Machine-learning estimates, not calculations

[ML-r²SCAN] Si2N2O [Cmc21], Cl migration by the vacancy mechanism, orthorhombic, on N's site, paired with a vacancy of N, charge +3: migration barrier = 4.37 eV
[estimated r²SCAN] 3C-SiC, vacancy-mediated Nb diffusion on the C sublattice, q = -1: migration barrier = 5.26 eV